Within ML-r²SCAN+rVV10, tetragonal CaSiSe (P4/nmm) is found to have a predicted band gap of 0.0 eV.